Machine-learning estimates for materials that may not exist (not first-principles results):

[ML-r2SCAN] orthorhombic SrSiSn2 (#63): plasma frequency = 4.64 eV
[ML-r2SCAN] tetragonal MgRh2PdB (#123): plasma frequency = 3.72 eV
[ML-r2SCAN] cubic Hf3ZrN (#221): plasma frequency = 4.31 eV
[ML-r2SCAN] orthorhombic Pd3Cu2Al (#65): plasma frequency = 5.59 eV
[ML-r2SCAN] HfZrP2 (P-3m1): plasma frequency = 3.45 eV
[ML-r2SCAN] orthorhombic LaRu2Al10 (#63): plasma frequency = 2.15 eV
[ML-r2SCAN] Ru5GaIr4 (P4/mmm): plasma frequency = 6.60 eV
[ML-r2SCAN] tetragonal Pt5In (#123): plasma frequency = 5.46 eV
[ML-r2SCAN] monoclinic Zn8Cu4PtSe (#12): plasma frequency = 5.06 eV
[ML-r2SCAN] orthorhombic Ta2Rh5Ir (#38): plasma frequency = 4.67 eV
[ML-r2SCAN] Mo4N3 (Imm2): r2SCAN plasma frequency = 4.20 eV
[ML-r2SCAN] Sn5Ni2 (C2/c): plasma frequency = 4.36 eV
[ML-r2SCAN] orthorhombic Ti6Zn5Sn (#65): plasma frequency = 3.17 eV
[ML-r2SCAN] La6Ti2Nb16V16Ge7 (P6/mmm): plasma frequency = 2.05 eV
[ML-r2SCAN] orthorhombic LaCoRh (#74): plasma frequency = 2.91 eV
[ML-r2SCAN] Ti8Mn5NbAl11Cu (P21/c): plasma frequency = 1.83 eV